Formula & Space group & System & Functional & Result \\
\hline
BaY2Pt3 & Pnma & (102) surface & an ML model of the study of adsorption in HSE06 (starting from r2SCAN's structures) & adsorption energy of S by HSE06 -2.54 eV \\
Pd$_2$Pt$_2$CoAu$_3$ (100) surface & No. 123 & - & ML-RPBE & adsorption energy of C by RPBE 2.71 eV \\
strontium selenide (100) surface & No. 225 & - & ML-r²SCAN & adsorption energy of H by r2SCAN 1.87 eV \\
Co$_9$Ni$_2$Ge$_{26}$ (0001) surface & No. 164 & - & an ML model of the study of adsorption in HSE06+D4 (starting from r2SCAN's structures) & adsorption energy of H by HSE06+D4 -0.10 eV \\
Hf$_3$Ti$_2$N$_6$ (10$\bar{1}$1) surface & No. 194 & - & an ML model of the study of adsorption in HSE06 (starting from r2SCAN+rVV10's structures) & adsorption energy of S by HSE06 -2.47 eV \\
CBi2 & P2/m & (001) surface & ML-RPBE & adsorption energy of H by RPBE 0.71 eV \\
Hf$_2$ZrN$_2$ (01$\bar{1}$5) surface & No. 166 & - & an ML model of the study of adsorption in HSE06+D4 (starting from r2SCAN's structures) & adsorption energy of H by HSE06+D4 -1.62 eV \\
Tm$_2$Co$_3$Ge (10$\bar{1}$2) surface & No. 194 & - & an ML model of the study of adsorption in HSE06 (starting from r2SCAN's structures) & adsorption energy of O by HSE06 -1.94 eV \\
PbIn$_2$O$_4$ (311) surface & No. 227 & - & an ML model of the study of adsorption in HSE06+D4 (starting from r2SCAN's structures) & adsorption energy of OH by HSE06+D4 0.68 eV \\
CaZr$_2$O$_6$ (100) surface & No. 62 & - & ML-RPBE & adsorption energy of OOH by RPBE 4.20 eV \\
Y$_8$InSe$_4$ (100) surface & No. 87 & - & an ML model of the study of adsorption in HSE06+D4 (starting from r2SCAN's structures) & adsorption energy of H by HSE06+D4 -1.22 eV \\
IrTe2 & P-3m1 & (0001) surface & ML-RPBE & adsorption energy of O by RPBE 1.94 eV \\
Ti$_6$NbMo$_2$ (0001) surface & No. 164 & - & ML-r²SCAN & adsorption energy of NH3 by r2SCAN -1.18 eV \\
silver niobate (100) surface & No. 38 & - & an ML model of the study of adsorption in HSE06+D4 (starting from r2SCAN's structures) & adsorption energy of H by HSE06+D4 -0.20 eV \\
BaSn2O5 & Immm & (010) surface & ML-RPBE & adsorption energy of OH by RPBE 1.03 eV \\
BaAu$_3$Si$_2$ (11$\bar{2}$0) surface & No. 194 & - & ML-r²SCAN & adsorption energy of H by r2SCAN -0.29 eV \\